Estimates for ideal, clean interfaces

ML-r2SCAN+rVV10 gives Pm-3m LiTl(110) on C2/m BaBiO3(111) (remark: this method failed a lab check: work of separation) a work of separation of 1.9 J/m². ML-r2SCAN+rVV10 predicts that C2/m Pt3Si(10-1) on P63/mmc V2AlC(0001) has a work of separation of 4.6 J/m². ML-r2SCAN+rVV10 predicts that an α-Cr₂O₃(011̄2)/hexagonal GaN(112̄0) stack has a work of separation of 3.11 J/m². ML-r2SCAN+rVV10 predicts that P-3m1 Co2AlSi2(11-20) on Fm-3m Ir(111) has a work of separation of 4.6 J/m². ML-r2SCAN+rVV10 predicts that a cubic LuMg(111)/anti-ThCr2Si2-type Gd₂BiO₂(101) stack has a work of separation of 2.43 J/m². ML-r2SCAN+rVV10 gives a trigonal Ta₂C(0001)/tetragonal Ta₃B₂(100) stack a work of separation of 5.35 J/m². ML-r2SCAN+rVV10 gives a tetragonal AlInAs₂(100) [zincblende (110)]/tetragonal AgInSe₂(110) stack a work of separation of 1.38 J/m². ML-r2SCAN+rVV10 gives a C15 YNi₂(100)/α-V₂C(110) stack a work of separation of 3.78 J/m². ML-r2SCAN+rVV10 gives a cubic HfW₂(100)/2H-AgAlO₂(101̄0) stack (remark: this method failed a lab check: work of separation) a work of separation of 2.56 J/m². ML-r2SCAN+rVV10 predicts that P63/mmc Ti2AlC(0001) on I4/mcm Mo2B(101) has a work of separation of 4.83 J/m². ML-r2SCAN+rVV10 predicts that a L12 NbRh₃(100)/cubic YH₂(110) stack has a work of separation of 2.72 J/m². ML-r2SCAN+rVV10 predicts that a cubic LuPd(110)/body-centered tetragonal In(001) stack has a work of separation of 1.98 J/m². ML-r2SCAN+rVV10 gives a tetragonal Nb₅Te₄(110)/hexagonal Ru(101̄0) stack a work of separation of 2.55 J/m². ML-r2SCAN+rVV10 gives a cubic CuI(100)/cubic BaSnO₃(100) stack a work of separation of 0.78 J/m². ML-r2SCAN+rVV10 gives a tetragonal GeO₂(100)/hexagonal CuScO₂(101̄0) stack a work of separation of 0.51 J/m². ML-r2SCAN+rVV10 gives an orthorhombic Pd₂B(010)/orthorhombic AuSn₄(110) stack a work of separation of 2.14 J/m². ML-r2SCAN+rVV10 predicts that a cubic TbHg(100)/TiSi₂(021) (Cmcm) stack has a work of separation of 3.03 J/m². ML-r2SCAN+rVV10 predicts that an orthorhombic Nb₂C(100)/emplectite BiCuS₂(001) stack (remark: this method failed a lab check: work of separation) has a work of separation of 2.77 J/m². ML-r2SCAN+rVV10 predicts that Ca(111)/Si₃N₄(101̄0) (α-silicon nitride structure) (remark: this method failed its lab check) has a work of separation of 2.81 J/m². ML-r2SCAN+rVV10 gives a cubic BaNbO₃(110)/fcc Al(111) stack a work of separation of 1.21 J/m². ML-r2SCAN+rVV10 gives a L12 NbIr₃(100)/cubic V₃Sb(100) stack a work of separation of 5.01 J/m². ML-r2SCAN+rVV10 predicts that NiAl(110) on ZnF2(100) (rutile structure) (remark: this method has passed no lab check, and failed one on pairs that react) has a work of separation of 0.77 J/m². ML-r2SCAN+rVV10 predicts that a hexagonal WN(0001)/foordite SnNb₂O₆(100) stack (remark: this method failed a lab check: work of separation) has a work of separation of 1.49 J/m². ML-r2SCAN+rVV10 gives an orthorhombic Ag₃Sn(001)/hexagonal NbSe₂(0001) stack a work of separation of 0.87 J/m². ML-r2SCAN+rVV10 gives F-43m SiC(110) on R3m InGaZnO4(11-20) a work of separation of 3.49 J/m². ML-r2SCAN+rVV10 gives a rock-salt InTe(100)/orthorhombic SrRuO₃(010) stack a work of separation of 1.26 J/m². ML-r2SCAN+rVV10 predicts that a monoclinic Ga₂Se₃(010)/antifluorite Na₂O(110) stack has a work of separation of 1.5 J/m². ML-r2SCAN+rVV10 predicts that an orthorhombic PdSi(111)/cubic CdSe(110) stack (remark: this method failed a lab check: work of separation) has a work of separation of 1.03 J/m². ML-r2SCAN+rVV10 predicts that Pmc21 AlInN2(100) [wurtzite (11-20)] on R-3m LiCoO2(10-14) has a work of separation of 2.18 J/m². ML-r2SCAN+rVV10 predicts that a hexagonal SrAgP(101̄0)/cubic ZnSe(110) stack has a work of separation of 0.5 J/m². ML-r2SCAN+rVV10 predicts that an orthorhombic Pd₃Te₂(110)/cubic Ge(111) stack (remark: this method failed a lab check: work of separation) has a work of separation of 1.8 J/m². ML-r2SCAN+rVV10 gives a cubic Ca(100)/hexagonal YGa₂(101̄1) stack a work of separation of 1.7 J/m².